Approximate values from a learned model for possibly hypothetical materials

Formula & Functional & Remark & Result \\
\hline
SiO2 with a crystalline NbN overlayer & ML-DFT-r2SCAN & a learned potential made the glass; this method failed a lab check & effective work function 3.53 eV \\
amorphous Se-S (17 at.% S, balance Se) & ML-r2SCAN+rVV10 & a learned potential made the glass & mass per unit volume 3.83 g/cm³ \\